Compound & Space group & Case & Theory & Remark & Result \\
\hline
BaSi6N8 & Imm2, #44 & O atom occupying a N lattice site, in the growth that favours it most & ML-r2SCAN with HSE06 band edges & further charges may be stable & E_form (EF at midgap) 0.03 eV \\
Ca2ZnSb2 & I-42d & Se on Sb's site, in the growth that favours it most & ML-r2SCAN+rVV10 with HSE06 band edges & further charges may be stable & E_form (EF at midgap) 1.44 eV \\
Pb5ZrGe4O15 & Cmm2, #35 & Pb antisite on the Zr site, in the growth that favours it most & ML-r2SCAN with HSE06 band edges & further charges may be stable & E_form (EF at midgap) 0.73 eV \\
ScLuO3 & Pnma, #62 & O vacancy defect, in the growth that favours it most & ML-r2SCAN with HSE06 band edges & further charges may be stable & E_form (EF at midgap) -0.24 eV \\
Ba2MgSi2O7 & C2/c & Cu on Mg's site, in the growth that favours it most & ML-r2SCAN with HSE06 band edges & further charges may be stable & E_form (EF at midgap) 0.44 eV \\
rhodium diarsenide & P2_1/c, #14 & Se atom occupying an As lattice site, in the growth that favours it most & ML-r2SCAN with HSE06 band edges & further charges may be stable & E_form (EF at midgap) 0.27 eV \\
CaGd4O7 & C2/m & interstitial H & an ML model of the study of a defect (r2SCAN, against HSE06's band edges) & further charges may be stable & E_form (mid-gap Fermi level, growth conditions favoring the defect) 0.60 eV \\
Zn2ZrO4 & P4_322, #95 & Zr vacancy defect, in the growth that favours it most & ML-r2SCAN with HSE06 band edges & further charges may be stable & E_form (EF at midgap) 3.85 eV \\
Y3Sc5O12 & Ia-3d, #230 & interstitial O & an ML model of the study of a defect (r2SCAN, against HSE06's band edges) & further charges may be stable & E_form (mid-gap Fermi level, growth conditions favoring the defect) 0.68 eV \\
C8H8O3S & P2_1/c, #14 & Mg atom occupying a S lattice site, in the growth that favours it most & ML-r2SCAN with HSE06 band edges & further charges may be stable & E_form (EF at midgap) 3.15 eV \\
CaCuP & P6_3/mmc, #194 & Co atom occupying a Cu lattice site, in the growth that favours it most & ML-r2SCAN with HSE06 band edges & further charges may be stable & E_form (EF at midgap) 0.48 eV \\
Ba2ZnO3 & C2/c, #15 & H interstitial defect & an ML model of the study of a defect (r2SCAN, against HSE06's band edges) & further charges may be stable & E_form (mid-gap Fermi level, growth conditions favoring the defect) 0.88 eV \\
carborundum & P6_3mc, #186 & As atom occupying a Si lattice site, in the growth that favours it most & ML-r2SCAN with HSE06 band edges & further charges may be stable & E_form (EF at midgap) 1.59 eV \\
Ga2Te3 & Cc & S on Te's site, in the growth that favours it most & ML-r2SCAN+rVV10 with HSE06 band edges & further charges may be stable & E_form (EF at midgap) 0.15 eV \\
Y2MgSe4 spinel & - & Zr atom occupying an Y lattice site, in the growth that favours it most & ML-r2SCAN+rVV10 with HSE06 band edges & further charges may be stable & E_form (EF at midgap) -0.28 eV \\
Cu2SiO4 & Pbca, #61 & Ni interstitial defect & an ML model of the study of a defect (r2SCAN, against HSE06's band edges, with one trapped carrier's self-interaction removed) & further charges may be stable & E_form (mid-gap Fermi level, growth conditions favoring the defect) 2.28 eV \\
magnesium selenide & Fm-3m, #225 & Li atom occupying a Mg lattice site, in the growth that favours it most & ML-r2SCAN with HSE06 band edges & further charges may be stable & E_form (EF at midgap) -0.27 eV \\
CaWO4 & I41/a & Li on Ca's site, in the growth that favours it most & ML-r2SCAN with HSE06 band edges & further charges may be stable & E_form (EF at midgap) 0.56 eV \\
foordite tin niobate & - & N atom occupying an O lattice site, in the growth that favours it most & ML-r2SCAN with HSE06 band edges & further charges may be stable & E_form (EF at midgap) 1.72 eV \\
ZnBe3Te4 & P-43m, #215 & interstitial Be, in the growth that favours it most & ML-r2SCAN+rVV10 with HSE06 band edges & further charges may be stable & E_form (EF at midgap) 3.31 eV \\
Al4AsP3 & P-43m, #215 & H interstitial defect, in the growth that favours it most & ML-r2SCAN with HSE06 band edges & further charges may be stable & E_form (EF at midgap) 1.82 eV \\
strontium acetylide & Cmce, #64 & Li atom occupying a Sr lattice site & an ML model of the study of a defect (r2SCAN, against HSE06's band edges) & further charges may be stable & E_form (mid-gap Fermi level, growth conditions favoring the defect) 2.14 eV \\
K3NbSe4 & Pnma & In on Nb's site, in the growth that favours it most & ML-r2SCAN+rVV10 with HSE06 band edges & further charges may be stable & E_form (EF at midgap) 0.99 eV \\
BiIO5 & P2_1/c, #14 & Cl atom occupying an O lattice site, in the growth that favours it most & ML-r2SCAN with HSE06 band edges & further charges may be stable & E_form (EF at midgap) 2.24 eV \\